Surrogate-model predictions

Immm V3B4(001) on Cmcm ZrSi2(001) by ML-r2SCAN+rVV10 → work of separation 4.3 J/m²
P63mc CdS(10-10) on P-3m1 Ac2O3(0001) by ML-r2SCAN+rVV10 → work of separation 1.1 J/m²